Machine-learning estimates for possibly hypothetical materials

* KYW2O8 (I-4): ML-HSE06 estimated E_g 5.45 eV
* monoclinic HfDyF7 (P2_1): ML-HSE06 (remark: 4f levels left out) estimated E_g 9.25 eV
* trigonal Ru6Mn5Sb5 (P-3m1): ML-HSE06 estimated E_g 0.00 eV
* triclinic C20H12Pb3N2O12 (P-1): ML-HSE06 estimated E_g 3.65 eV
* monoclinic Mg2CaK2S4 (C2/m): ML-HSE06 estimated E_g 3.91 eV
* Cd2MnPuO6 (R-3): ML-HSE06 estimated E_g 2.04 eV
* BiMg30O32 (P4/mmm): ML-DD-RSH-CAM with spin-orbit coupling estimated E_g 2.90 eV
* rhombohedral Sn3Rh2S3 (R-3): ML-DD-r2SCANH with spin-orbit coupling estimated E_g 0.96 eV
* triclinic C12H8Se4 (P-1): ML-HSE06 estimated E_g 2.97 eV
* hexagonal AuCuO2 (P6_3/mmc): ML-HSE06 estimated E_g 0.00 eV
* triclinic Zr11N12 (P-1): ML-HSE06 estimated E_g 0.00 eV
* monoclinic RuNa2O3 (C2/m): ML-HSE06 estimated E_g 1.94 eV